{"formula": "K4SnS4", "sg": "P-1", "case": "(101) surface, from the bulk band edges", "xc": "ML-HSE06", "IP [eV]": 4.80}
{"formula": "tetragonal Al₈CdGa₇SiAs₁₇", "sg": "P-4m2, #115", "xc": "ML-HSE06", "electronic contribution to the dielectric constant": 9.5}